Machine-learning estimates, not calculations

With ML-predicted HSE06, we obtain for the Cu interstitial paired with the Ni interstitial in monoclinic hafnia (remark: shallow levels aren't counted) a transition level below conduction band (+1/-1) of 0.97 eV. Calculations on Br hopping between interstitial positions in wurtzite gallium(III) nitride [#186] (+3 charge state) with surrogate r²SCAN yield a migration barrier of 1.45 eV.